Estimates, from a fitted model

# ML-estimated enthalpy of formation [eV per atom]; ML-estimated Debye temperature [K]
InZr, -0.44 309
Sr2CrCoO6, -2.37 405
lithium metathioborate, -0.98 426
B2Cr2Ni, -0.40 758
Ga2Ni, -0.34 341
Sn2O [Pa-3], -0.80 213
KAg3O2, -0.54 173
strontium orthogermanate, -2.86 401
MnZn6O8, -1.77 456
Ti0.64Nb0.36N, -1.62 718
Cs2TlLaCl6 [Fm-3m], -2.19 138
Ga5As2, -0.16 282
Pr3Ga5O12, -2.86 500
Ba6Lu3Al2Sb9, -1.07 187
Cu2PtO4, -0.71 320
YMgI5, -1.42 132
Sb2MnPb, -0.15 181
LaFe3, 0.00 251
rubidium hexafluoroplumbate, -2.57 172
CsTeO, -1.29 137
Na4Ce3TaSe2O13, -2.62 356
CsRh2, 0.20 147
RbHgBr3, -1.19 127
Al2Pd, -0.65 356